Estimates for ideal, clean interfaces

ML-r2SCAN+rVV10 run on P-3m1 PdTe2(0001) on P63/mmc InSe(0001) (remark: this method failed a lab check: work of separation) finished: work of interfacial separation = 0.32 J m⁻²
ML-r2SCAN+rVV10 run on fcc Pb (110) on a rhombohedral CaMgC2O6 (10-11) substrate (remark: this method failed a lab check: work of separation) finished: work of interfacial separation = 0.34 J m⁻²
ML-r2SCAN+rVV10 run on orthorhombic CaSO4 (010) on a sillenite Bi12GeO20 (100) substrate finished: work of interfacial separation = 0.46 J m⁻²
ML-r2SCAN+rVV10 run on rhombohedral B13C2 (01-12) on a trigonal Pr2O2S (01-11) substrate (remark: this method failed a lab check: work of separation) finished: work of interfacial separation = 1.74 J m⁻²
ML-r2SCAN+rVV10 run on Pm-3m HoTl(111) on Fm-3m Ir(111) finished: work of interfacial separation = 3.78 J m⁻²
ML-r2SCAN+rVV10 run on Pm-3m SrTl(111) on Fm-3m Cu(111) finished: work of interfacial separation = 1.94 J m⁻²
ML-r2SCAN+rVV10 run on orthorhombic Hf3AlN (001) on a cubic PbSe (100) substrate (remark: this method failed a lab check: work of separation) finished: work of interfacial separation = 2.05 J m⁻²
ML-r2SCAN+rVV10 run on fcc Al (111) on an AuCu3-type TmIn3 (100) substrate finished: work of interfacial separation = 1.66 J m⁻²
ML-r2SCAN+rVV10 run on tetragonal Hf2Si (211) on an orthorhombic BaPd (010) substrate finished: work of interfacial separation = 1.62 J m⁻²
ML-r2SCAN+rVV10 run on Pm-3n V3Sb(110) on P4/nmm LaCuOSe(102) (remark: this method failed a lab check: work of separation) finished: work of interfacial separation = 2.71 J m⁻²
ML-r2SCAN+rVV10 run on C15 HfMo2 (110) on a hexagonal Ti2AlC (0001) substrate finished: work of interfacial separation = 4.07 J m⁻²
ML-r2SCAN+rVV10 run on P63/mmc Ti2GaN(10-10) on Cmce Ga(111) finished: work of interfacial separation = 1.92 J m⁻²
ML-r2SCAN+rVV10 run on F-43m CdSe(110) on P-3m1 CaMg2N2(0001) finished: work of interfacial separation = 0.65 J m⁻²
ML-r2SCAN+rVV10 run on C15 PrMg2 (100) on a monoclinic TaAs2 (10-1) substrate finished: work of interfacial separation = 2.37 J m⁻²
ML-r2SCAN+rVV10 run on hexagonal Ti5Si3 (0001) on a cubic ZrO2 (111) substrate (remark: this method failed a lab check: work of separation) finished: work of interfacial separation = 1.83 J m⁻²
ML-r2SCAN+rVV10 run on Pm-3m TaIr3(111) on P-62m Pd2Si(0001) finished: work of interfacial separation = 4.01 J m⁻²